Crystal	Theory	Remark	Result
KTa0.5Sb0.5O3/SrSn0.25Ti0.75O3 heterojunction, pseudomorphic on SrTiO3(001)	an ML model of a dielectric-dependent hybrid + SOC	this method failed a lab check	valence band offset (KTa0.5Sb0.5O3 relative to SrSn0.25Ti0.75O3) -0.65 eV
β-Al1.5In0.5O3/β-AlGaO3 on β-Al0.5In0.25Ga1.25O3(010)	an ML model of a dielectric-dependent hybrid + SOC	this method failed a lab check	valence band offset (β-Al1.5In0.5O3 relative to β-AlGaO3) -0.25 eV
β-Al0.25In0.25Ga1.5O3/β-Al1.25Ga0.75O3 heterojunction, pseudomorphic on β-Al1.25In0.25Ga0.5O3(001)	an ML model of a dielectric-dependent hybrid + SOC	this method failed a lab check	valence band offset (β-Al0.25In0.25Ga1.5O3 relative to β-Al1.25Ga0.75O3) 0.24 eV
NaTaO3/Ba0.5Sr0.5Zr0.25Hf0.75O3 on La0.5Bi0.5AlO3(001)	an ML model of a dielectric-dependent hybrid + SOC	this method failed a lab check	valence band offset (NaTaO3 relative to Ba0.5Sr0.5Zr0.25Hf0.75O3) -0.09 eV
NaSbO3/SrSn0.5Ti0.5O3 heterojunction, pseudomorphic on CaTiO3(001)	an ML model of a dielectric-dependent hybrid + SOC	this method failed a lab check	valence band offset (NaSbO3 relative to SrSn0.5Ti0.5O3) -0.73 eV
NaNbO3/SrSnO3 on Ba0.5Pb0.5Hf0.75Sn0.25O3(001)	an ML model of a dielectric-dependent hybrid + SOC	this method failed a lab check	valence band offset (NaNbO3 relative to SrSnO3) 0.85 eV
Y0.5Bi0.5ScO3/CaHfO3 heterojunction, pseudomorphic on KTa0.25Nb0.75O3(001)	an ML model of a dielectric-dependent hybrid + SOC	this method failed a lab check	valence band offset (Y0.5Bi0.5ScO3 relative to CaHfO3) 1.32 eV
β-Al0.75In0.25GaO3/β-Al0.75In0.5Ga0.75O3 heterojunction, pseudomorphic on β-Al0.25Ga1.75O3(−201)	an ML model of a dielectric-dependent hybrid + SOC	this method failed a lab check	valence band offset (β-Al0.75In0.25GaO3 relative to β-Al0.75In0.5Ga0.75O3) -0.26 eV
KTa0.5Sb0.5O3/PbHf0.25Ge0.75O3 on PrScO3(001)	an ML model of a dielectric-dependent hybrid + SOC	this method failed a lab check	valence band offset (KTa0.5Sb0.5O3 relative to PbHf0.25Ge0.75O3) -1.15 eV
BaZr0.75Sn0.25O3/PbSnO3 heterojunction, pseudomorphic on BaTiO3(001)	an ML model of a dielectric-dependent hybrid + SOC	this method failed a lab check	valence band offset (BaZr0.75Sn0.25O3 relative to PbSnO3) -0.90 eV
BaHf0.25Ge0.75O3/YGa0.25Lu0.75O3 heterojunction, pseudomorphic on Ca0.5Pb0.5Zr0.5Ge0.5O3(001)	an ML model of a dielectric-dependent hybrid + SOC	this method failed a lab check	valence band offset (BaHf0.25Ge0.75O3 relative to YGa0.25Lu0.75O3) -0.60 eV
β-Al0.5In0.25Ga1.25O3/β-Al1.5Ga0.5O3 on β-Sc2O3(001)	an ML model of a dielectric-dependent hybrid + SOC	this method failed a lab check	valence band offset (β-Al0.5In0.25Ga1.25O3 relative to β-Al1.5Ga0.5O3) 0.34 eV
PbSnO3/PbTiO3 on SrZr0.75Ge0.25O3(001)	an ML model of a dielectric-dependent hybrid + SOC	this method failed a lab check	valence band offset (PbSnO3 relative to PbTiO3) -0.55 eV
Sr0.5Ca0.5ZrO3/SrZrO3 heterojunction, pseudomorphic on K0.5Ag0.5TaO3(001)	an ML model of a dielectric-dependent hybrid + SOC	this method failed a lab check	valence band offset (Sr0.5Ca0.5ZrO3 relative to SrZrO3) 0.00 eV
SrHf0.75Ti0.25O3/LaAl0.25Lu0.75O3 heterojunction, pseudomorphic on SrSnO3(001)	an ML model of a dielectric-dependent hybrid + SOC	this method failed a lab check	valence band offset (SrHf0.75Ti0.25O3 relative to LaAl0.25Lu0.75O3) -0.71 eV
KTaO3/SrSnO3 on BiIn0.75Lu0.25O3(001)	an ML model of a dielectric-dependent hybrid + SOC	this method failed a lab check	valence band offset (KTaO3 relative to SrSnO3) 0.57 eV
β-Al1.25Ga0.75O3/β-Lu2O3 on β-Al1.5Ga0.5O3(010)	an ML model of a dielectric-dependent hybrid + SOC	this method failed a lab check	valence band offset (β-Al1.25Ga0.75O3 relative to β-Lu2O3) -0.75 eV
SrHfO3/AgTaO3 heterojunction, pseudomorphic on Ba0.5Pb0.5TiO3(001)	an ML model of a dielectric-dependent hybrid + SOC	this method failed a lab check	valence band offset (SrHfO3 relative to AgTaO3) -0.97 eV
CaGeO3/PbTiO3 heterojunction, pseudomorphic on LaScO3(001)	an ML model of a dielectric-dependent hybrid + SOC	this method failed a lab check	valence band offset (CaGeO3 relative to PbTiO3) -1.20 eV
β-Al1.25In0.25Ga0.5O3/β-Al0.75In0.5Ga0.75O3 heterojunction, pseudomorphic on β-Al1.25In0.5Ga0.25O3(010)	an ML model of a dielectric-dependent hybrid + SOC	this method failed a lab check	valence band offset (β-Al1.25In0.25Ga0.5O3 relative to β-Al0.75In0.5Ga0.75O3) -0.18 eV
Ba0.5Pb0.5TiO3/Y0.5Bi0.5ScO3 on SrTiO3(001)	an ML model of a dielectric-dependent hybrid + SOC	this method failed a lab check	valence band offset (Ba0.5Pb0.5TiO3 relative to Y0.5Bi0.5ScO3) -0.10 eV
PbHfO3/SrSnO3 heterojunction, pseudomorphic on SrTiO3(001)	an ML model of a dielectric-dependent hybrid + SOC	this method failed a lab check	valence band offset (PbHfO3 relative to SrSnO3) 1.61 eV
Ca0.5Pb0.5SnO3/LaAl0.5Y0.5O3 heterojunction, pseudomorphic on SrTiO3(001)	an ML model of a dielectric-dependent hybrid + SOC	this method failed a lab check	valence band offset (Ca0.5Pb0.5SnO3 relative to LaAl0.5Y0.5O3) 0.92 eV
β-Ga2O3/β-Al1.25Ga0.75O3 on β-Al0.5In0.25Ga1.25O3(010)	an ML model of a dielectric-dependent hybrid + SOC	this method failed a lab check	valence band offset (β-Ga2O3 relative to β-Al1.25Ga0.75O3) 0.07 eV